None of the values below was calculated or measured; each is a machine-learned estimate of what the named method would yield. Some random noise has been added.

For the interfacial work of separation for Nb (110) deposited over Cl at a coverage of 0.64 ML on Ta₂C (0001) (remark: not checked against measurements), the ML-estimated r2SCAN value is 0.6 J/m².
The ML-estimated r2SCAN interfacial segregation energy (energy at the preferred interface site, taking the semiconductor interior as zero) for one Te atom in place of a host Ge atom at the interface of GdSi on Ge (110) (remark: an idealized interface) is -3.84 eV.
For LaScO₃ (100) covered first with a sheet density of 5.5e14 C atoms per cm² and then with AgMg (110) (remark: this method failed a lab check: a work of adhesion's change between two substrates), ML-estimated r2SCAN+rVV10 gives the relaxed separation work (lower of the values for leaving the impurity on the film or on the substrate) as 1.1 J/m².
The table lists the ML-estimated HSE06 binding energy (positive if they attract) (between neutral defects) for the W_i-N_O complex in θ-aluminum(III) oxide as about 5.06 eV.
Checked the ML-estimated r2SCAN relaxed interfacial work of separation for the Ga (010)/WSi₂ (101) interface after the addition of H at a dose of 9.9e14 cm^-2 (remark: not checked against measurements) and got 1.2 J/m².
Our ML-estimated r2SCAN estimate of the bulk-to-interface segregation energy for a single vanadium interstitial at the interface of SiGe (001) with an overlayer of Pd₂Ge (remark: an idealized interface) is -1.51 eV.
The ML-estimated r2SCAN functional places the interface segregation energy (lowest-energy interface site minus semiconductor bulk site) for an interstitial Pt atom located at the SiGe (110)/Tm boundary (remark: an idealized interface) at -2.6 eV.
At the ML-estimated r2SCAN+rVV10 level, the relaxed adhesion energy (work per area to split the interface, minimized over which surface keeps the impurity) for the W (110)/TaN-ended Ta₂N (101̄1) junction incorporating a sheet density of 9.2e14 Si atoms per cm² (remark: this method has passed no lab check, and failed one on pairs that react) is 3.46 J/m².
For one Au atom in an interstitial position added to the dopant-decorated vacancy CV in Ge (germanium) (remark: all defects neutral), the incremental interstitial binding energy expected from ML-estimated HSE06 is 5.09 eV.
The table lists the ML-estimated r2SCAN+rVV10 relaxed separation work for Cu (001) bonded to SnO₂ (110) with S at 0.46 monolayer coverage in between (remark: this method failed a lab check: a work of adhesion's change between two substrates) as 0.6 J/m².
Within the ML-estimated HSE06 approximation, the interstitial-to-cluster binding energy for Si-I containing the Al interstitial attached to a monovacancy with two S substituted in its first shell (remark: all defects neutral) takes the value 3.57 eV.
Checked the ML-estimated r2SCAN relaxed film-substrate work of separation for the Pb (111)-on-B-ended TaB₂ (0001) interface carrying 8.1e14 atoms/cm² of H (remark: not checked against measurements) and got about 0.3 J/m².
System: the Zr interstitial added to a dopant-vacancy complex of composition SeV in diamond cubic Si (Fd-3m); functional: ML-estimated HSE06; interstitial binding energy (relative to the existing neutral cluster and a distant neutral interstitial, positive if bound): 2.8 eV.
